## copper oxyselenite in Cc, no. 9
ML-r2SCAN+U results
hole mass: 7.9 m_e

## BaSm2Te4 in P-1
ML-r2SCAN+rVV10 results
hole mass: 0.58 m_e